Predictions of a model fitted to DFT for possibly hypothetical materials (not calculations).

We ran ML-r²SCAN with HSE06 band edges on the O self-interstitial (Oᵢ) in BiAl₃O₆ [P2₁/c, No. 14] (under the most favorable growth conditions for the defect) (remark: further charges may be stable) and found that its defect formation energy with EF halfway between the VBM and CBM is 2.25 eV.